Estimates, from a fitted model

Columns: ML-estimated modulus of compression [GPa]; ML-estimated volume per atom [Å³]; ML-estimated Debye temperature Θ_D [K]; ML-estimated ΔH_f [eV/atom]; ML-estimated Young's modulus E [GPa]
Sn0.3Ge0.7Cl4, 8.4, 30.2, 147, -1.08, 12.0
iron trihydride (FeH3), 107, 5.73, 734, 0.08, 220
ZrMnTe3, 32.2, 28.2, 180, -0.83, 47.5
YbZn2Bi2, 46.0, 27.3, 164, -0.41, 49.7
HfFe2O5, 182, 11.35, 495, -2.45, 208
Ni0.93Se0.25S0.75, 107, 14.56, 356, -0.46, 118
Ba3O9Y4, 109, 16.89, 392, -3.56, 143
Mn3As2Br4O4, 26.6, 21.3, 208, -1.38, 35.3
Sc0.05Ti0.95, 102, 17.84, 399, -0.03, 115
GeWO4, 189, 10.74, 507, -1.97, 239
barium orthogermanate (Ba2GeO4) (P21/c, no. 14), 73, 17.08, 314, -2.83, 85
K6GeH2S4, 17.9, 26.4, 222, -1.02, 24.0
Au2Se2S7, 17.9, 24.1, 169, 0.02, 26.3
Ba2YCu2.85Zn0.15O6.85, 111, 13.40, 398, -2.17, 157
InP3O7, 25.4, 14.64, 294, -2.14, 39.8
Rh0.94Ti0.06, 265, 13.86, 467, -0.10, 358
BaSm2Fe2O7, 149, 13.11, 432, -2.90, 183
CrZr0.05B0.95, 264, 8.97, 878, -0.47, 469
CuHg2S3 (Pnma, no. 62), 54, 21.8, 182, -0.25, 51
Co(ClO3)2, 23.1, 14.03, 274, -0.32, 34.4
MgV2Pb3O9, 66, 14.23, 298, -2.09, 86
Mn5SnS4I2O14, 45.5, 16.31, 290, -1.62, 54
Ca2MnCrO6, 165, 10.71, 577, -2.64, 201
Ru59Pt41, 292, 14.16, 406, 0.00, 382
DyBiIr4S9, 112, 18.44, 284, -0.73, 128
HfC2, 216, 11.00, 511, -0.48, 302
CoNb3O9 (C2/c, no. 15), 173, 11.28, 511, -2.61, 202
SbNbV, 126, 17.90, 298, -0.30, 160
AgMn2PO4, 97, 12.60, 354, -1.94, 86
CrSI, 18.7, 25.0, 219, -0.75, 42.0
Y2Sn4CN6, 74, 16.49, 333, -0.52, 109
RuPtO3 (Pnma), 252, 10.78, 379, -0.84, 195